Estimates for ideal, clean interfaces

- Pt6Si5(001) deposited on Ac(111): estimated r2SCAN+rVV10 interfacial work of separation 3.08 J m-2
- Pt(111) deposited on TaGe2(0001): estimated r2SCAN+rVV10 interfacial work of separation 4.65 J m-2
- Cmc21 Sr2Nb2O7(010) on Pnma LaRhO3(001): estimated r2SCAN+rVV10 interfacial work of separation 1.19 J m-2
- R-3c CaCO3(21-34) on I-42m Cu2ZnGeS4(110): estimated r2SCAN+rVV10 interfacial work of separation 0.66 J m-2